Output of a DFT surrogate for possibly hypothetical materials:

Task: estimate the ML-HSE06 result for ZrTi2Ir4Sb4 (space group I-42m).
Answer: predicted E_g 1.48 eV

Q: What does ML-HSE06 give for NiRh2Se2S2 (space group Fd-3m)?
A: The predicted E_g is 0.03 eV.

Task: estimate the ML-HSE06 result for HgAs2 (space group P43212).
Answer: predicted E_g 1.06 eV

Q: What does ML-HSE06 give for Ti2TeO6 (space group P-1)?
A: The predicted E_g is 3.41 eV.

Task: estimate the ML-HSE06 result for Ca3Ag2O2 (space group Pnma).
Answer: predicted E_g 0.00 eV

Q: What does ML-HSE06 give for Na(H2S)(SH) (space group P-1)?
A: The predicted E_g is 4.89 eV.

Task: estimate the ML-HSE06 result for KNa2PO4 (space group I-42m).
Answer: predicted E_g 6.19 eV

Task: estimate the ML-HSE06 result for Cs2RbBi2Ta3O12 (space group P21/m).
Answer: predicted E_g 4.19 eV

Task: estimate the ML-HSE06 result for Fr3Rb2P12Br3O19 (space group P21).
Answer: predicted E_g 4.39 eV

Task: estimate the ML-HSE06 result for Ca2Rh3IrSn4 (space group Cmcm).
Answer: predicted E_g 0.00 eV

Task: estimate the ML-HSE06 result for Sr3Sc2Ge3O12 garnet.
Answer: predicted E_g 5.21 eV

Q: What does ML-HSE06 give for MnGe7O16 (space group P21/m)?
A: The predicted E_g is 3.15 eV.